BaSrGa2F10 (space group Cc) by ML-HSE06 hybrid DFT => predicted bandgap energy 8.35 eV
Pb₂Sc₆Se₅Sn₄Te₁₀ (space group P1) by ML-r²SCAN+rVV10 => hole effective mass m_h* 0.42 m_0
SiTcW₈ (space group Pmma) by ML-r2SCAN meta-GGA => Drude plasma frequency 4.34 eV
B₃SbSe₆ (space group P1̄), Se vacancy by ML-r²SCAN+rVV10 with HSE06 band edges (remark: further charges may be stable) => acceptor ionization energy (0/−1) 1.75 eV